{"compound": "NaSbO3/BiAl0.75Ga0.25O3 heterostructure (substrate: SrTiO3(001))", "method": "an ML model of a dielectric-dependent hybrid + spin-orbit coupling", "remark": "this method failed a lab check", "VBO (NaSbO3 − BiAl0.75Ga0.25O3) [eV]": -1.52}
{"compound": "bilayer TaSe2I2", "method": "ML-r2SCAN+rVV10", "remark": "this method failed a lab check", "work of separation [J/m2]": 0.233}
{"compound": "HfMg2HgSe2Br6", "space_group": "P-1", "method": "ML-r2SCAN+rVV10", "G [GPa]": 10.1}
{"compound": "MnPd3In", "space_group": "P21/m", "method": "ML-r²SCAN", "estimated band-gap energy [eV]": 0.00}
{"compound": "amorphous Hf50Al39Si11 oxynitride with 39% N", "method": "ML-r2SCAN with HSE06's shift", "remark": "a learned potential made the glass; this method failed a lab check", "estimated optical band gap Eg from the Tauc plot [eV]": 3.91}
{"compound": "Au2RuRh4Si4", "space_group": "Fmmm", "system": "(111) surface", "method": "ML-r²SCAN", "E_vac − EF [eV]": 4.82}
{"compound": "NaAg3Ge2O6(0001) surface", "space_group": "P6322", "system": "from the bulk band edges", "method": "ML-HSE06", "VBM depth below vacuum [eV]": 4.26}
{"compound": "ZnCrTe3", "space_group": "R-3", "method": "ML-HSE06", "estimated band-gap energy [eV]": 0.00}
{"compound": "As4TeO13", "space_group": "Imma", "method": "ML-r²SCAN", "electron band mass [mₑ]": 0.45}
{"compound": "Cr5Ag6Mo10Rh3", "space_group": "I4/mcm", "system": "(001) surface", "method": "ML-r²SCAN", "S adsorption energy (r2SCAN) [eV]": -0.75}
{"compound": "amorphous ZnPOx (Zn:P = 54:46)", "method": "ML-r2SCAN+rVV10", "remark": "a learned potential made the glass", "ΔEf [eV atom⁻¹]": -2.17}
{"compound": "Ca2AlSi2", "space_group": "P4/mbm", "method": "ML-r²SCAN", "ωp [eV]": 3.55}
{"compound": "V2BiP", "space_group": "I4cm", "system": "neutral missing vanadium atom (Va_V), at the V-rich extreme", "method": "ML-r²SCAN", "formation energy [eV]": 1.65}
{"compound": "Cs2ZnH4(100) surface", "space_group": "P42/mnm", "method": "ML-r2SCAN+rVV10", "γ_surf [J/m2]": 0.25}
{"compound": "Si0.9B0.1O1.19N0.51/InGaAs2 heterojunction", "method": "ML-r2SCAN with hybrid band edges", "remark": "a learned potential made the glass; this method failed a lab check", "electron injection barrier [eV]": 4.20}
{"compound": "amorphous Ta2Si2O9 on GaSb", "method": "ML-r2SCAN with hybrid band edges", "remark": "a learned potential made the glass; this method failed a lab check", "electron injection barrier [eV]": 1.83}